Estimates from a network trained on simulations for real and hypothetical materials (not calculations)

ML-r2SCAN gives ScMnPt6 in P4/mmm (remark: probably metallic, and in good metals electrons carry most of the heat) a minimum lattice contribution to the thermal conductivity of 0.819 W/m·K.
ML-r2SCAN gives monoclinic Ti14InC7N8 in C2/m (remark: probably metallic, and in good metals electrons carry most of the heat) a minimum lattice contribution to the thermal conductivity of 2.50 W/m·K.
ML-r2SCAN gives tetragonal V2NiGe in P4_2/mmc (remark: probably metallic, and in good metals electrons carry most of the heat) a minimum lattice contribution to the thermal conductivity of 1.35 W/m·K.
ML-r2SCAN predicts that tetragonal YLu4Al19Fe2Ag2 in P4mm (remark: probably metallic, and in good metals electrons carry most of the heat) has a minimum lattice contribution to the thermal conductivity of 1.03 W/m·K.
ML-r2SCAN gives AgCdAlTe3 in C222 a minimum lattice contribution to the thermal conductivity of 0.373 W/m·K.
ML-r²SCAN+rVV10 predicts that rhombohedral CdAl4As4Se in R3m has a minimum lattice contribution to the thermal conductivity of 0.757 W/m·K.
ML-r2SCAN gives Zr5Sc5Al6C2N2 in P21/m (remark: probably metallic, and in good metals electrons carry most of the heat) a minimum lattice contribution to the thermal conductivity of 1.32 W/m·K.
ML-r²SCAN+U predicts that TaNbWO6 in P-1 has a minimum lattice contribution to the thermal conductivity of 1.35 W/m·K.
ML-r2SCAN predicts that tetragonal MnRh5Ni2 in I4/mmm (remark: probably metallic, and in good metals electrons carry most of the heat) has a minimum lattice contribution to the thermal conductivity of 1.24 W/m·K.
ML-r2SCAN predicts that orthorhombic FeAu2Zn3 in Cmmm (remark: probably metallic, and in good metals electrons carry most of the heat) has a minimum lattice contribution to the thermal conductivity of 0.671 W/m·K.
ML-r2SCAN predicts that rhombohedral DyZnAsO in R-3m has a minimum lattice contribution to the thermal conductivity of 0.83 W/m·K.
ML-r2SCAN gives In5Sr4S in I4/mmm (remark: probably metallic, and in good metals electrons carry most of the heat) a minimum lattice contribution to the thermal conductivity of 0.423 W/m·K.
ML-r2SCAN gives monoclinic Ni8Al2Sb in C2/m (remark: probably metallic, and in good metals electrons carry most of the heat) a minimum lattice contribution to the thermal conductivity of 1.20 W/m·K.
ML-r²SCAN+rVV10 gives monoclinic Sr2AuAs2 in C2/m (remark: probably metallic, and in good metals electrons carry most of the heat) a minimum lattice contribution to the thermal conductivity of 0.502 W/m·K.
ML-r²SCAN+rVV10 predicts that monoclinic C8H10Cl2F4As4O2 in P2_1/c has a minimum lattice contribution to the thermal conductivity of 0.644 W/m·K.
ML-r2SCAN gives tetragonal La2As3PtS3 in P4/nmm (remark: probably metallic, and in good metals electrons carry most of the heat) a minimum lattice contribution to the thermal conductivity of 0.660 W/m·K.
ML-r²SCAN+rVV10 predicts that tetragonal BaRhSi in I4_1md (remark: probably metallic, and in good metals electrons carry most of the heat) has a minimum lattice contribution to the thermal conductivity of 0.524 W/m·K.
ML-r2SCAN gives Y2AgIn in Fm-3m (remark: probably metallic, and in good metals electrons carry most of the heat) a minimum lattice contribution to the thermal conductivity of 0.542 W/m·K.
ML-r2SCAN predicts that rhombohedral Li3ScCu3Si2 in R3m (remark: probably metallic, and in good metals electrons carry most of the heat) has a minimum lattice contribution to the thermal conductivity of 1.32 W/m·K.
ML-r2SCAN predicts that tetragonal Ge2Pt2Sn in I-42d (remark: probably metallic, and in good metals electrons carry most of the heat) has a minimum lattice contribution to the thermal conductivity of 0.592 W/m·K.
ML-r2SCAN predicts that AgCuSi2 in P21/c (remark: probably metallic, and in good metals electrons carry most of the heat) has a minimum lattice contribution to the thermal conductivity of 0.89 W/m·K.
ML-r2SCAN predicts that tetragonal NaCuC2 in P4_2/mmc has a minimum lattice contribution to the thermal conductivity of 0.91 W/m·K.
ML-r²SCAN+rVV10 gives triclinic B20H12F2O2 in P-1 a minimum lattice contribution to the thermal conductivity of 1.07 W/m·K.
ML-r2SCAN gives orthorhombic La4Pd3Cu in Pmm2 (remark: probably metallic, and in good metals electrons carry most of the heat) a minimum lattice contribution to the thermal conductivity of 0.390 W/m·K.
ML-r2SCAN gives rhombohedral YMgPd4Cd2 in R3 (remark: probably metallic, and in good metals electrons carry most of the heat) a minimum lattice contribution to the thermal conductivity of 0.595 W/m·K.
ML-r2SCAN gives orthorhombic CaYCuSe2S in Cmcm a minimum lattice contribution to the thermal conductivity of 0.669 W/m·K.
ML-r²SCAN+U predicts that trigonal MgZn2F6 in P-31m has a minimum lattice contribution to the thermal conductivity of 1.39 W/m·K.
ML-r²SCAN+rVV10 gives tetragonal SrAu2BiSb in P4/nmm (remark: probably metallic, and in good metals electrons carry most of the heat) a minimum lattice contribution to the thermal conductivity of 0.345 W/m·K.
ML-r2SCAN gives Ba4AlNi3 in Pmm2 (remark: probably metallic, and in good metals electrons carry most of the heat) a minimum lattice contribution to the thermal conductivity of 0.264 W/m·K.
ML-r2SCAN gives hexagonal Ca2RhZn3 in P6_3/mmc (remark: probably metallic, and in good metals electrons carry most of the heat) a minimum lattice contribution to the thermal conductivity of 0.722 W/m·K.
ML-r²SCAN+rVV10 gives triclinic W2O4P5 in P1 a minimum lattice contribution to the thermal conductivity of 0.738 W/m·K.
ML-r2SCAN gives monoclinic Sc3AsTe2 in C2/m (remark: probably metallic, and in good metals electrons carry most of the heat) a minimum lattice contribution to the thermal conductivity of 0.714 W/m·K.